{"compound": "monoclinic AgTiNbO₅", "space_group": "P2₁/c", "method": "ML-r2SCAN+rVV10", "r2SCAN-BTE orientationally averaged lattice thermal conductivity at room temperature in the isotopically pure limit [W/(m·K)]": 1.90}
{"compound": "orthorhombic YInHfS₄", "space_group": "Cmcm", "system": "temperature: 300 K", "method": "ML-r²SCAN", "isotopically pure lattice thermal conductivity [W/(m·K)]": 1.22}
{"compound": "orthorhombic Sr₅Li₂Ge₇P₈", "space_group": "Pmc2₁", "method": "ML-r²SCAN", "r2SCAN-BTE orientationally averaged lattice thermal conductivity at room temperature in the isotopically pure limit [W/(m·K)]": 1.22}
{"compound": "RbTaN2", "space_group": "Pna21", "system": "at 300 K", "method": "ML-r²SCAN", "isotopically pure lattice thermal conductivity [W/(m·K)]": 1.54}
{"compound": "Cu4Sn3GeBi8O24", "space_group": "R3", "system": "at 300 K", "method": "ML-r²SCAN", "isotopically pure lattice thermal conductivity [W/(m·K)]": 1.48}
{"compound": "orthorhombic Li₂PbGeO₄", "space_group": "Pmn2₁", "method": "ML-r²SCAN", "r2SCAN-BTE orientationally averaged lattice thermal conductivity at room temperature in the isotopically pure limit [W/(m·K)]": 2.62}
{"compound": "monoclinic Cu₃TaTeSe₂S", "space_group": "Cm", "system": "temperature: 300 K", "method": "ML-r²SCAN", "isotopically pure lattice thermal conductivity [W/(m·K)]": 4.5}
{"compound": "tetragonal Mg₇NiO₈", "space_group": "P4/mmm", "system": "temperature: 300 K", "method": "ML-r²SCAN", "isotopically pure lattice thermal conductivity [W/(m·K)]": 37}
{"compound": "triclinic Ca₂SiTcTeS₅", "space_group": "P1̄", "system": "temperature: 300", "method": "ML-r2SCAN+rVV10", "r2SCAN-BTE orientationally averaged lattice thermal conductivity at room temperature in the isotopically pure limit [W/(m·K)]": 1.54}
{"compound": "orthorhombic Gd₂SrO₄", "space_group": "Cmce", "system": "temperature: 300 K", "method": "ML-r²SCAN", "isotopically pure lattice thermal conductivity [W/(m·K)]": 4.0}
{"compound": "tetragonal BaNb₂SnO₈", "space_group": "I4̄m2", "system": "temperature: 300", "method": "ML-r²SCAN", "r2SCAN-BTE orientationally averaged lattice thermal conductivity at room temperature in the isotopically pure limit [W/(m·K)]": 3.07}
{"compound": "orthorhombic ZnTeO₄", "space_group": "Imma", "system": "temperature: 300 K", "method": "ML-r2SCAN+U", "isotopically pure lattice thermal conductivity [W/(m·K)]": 6.5}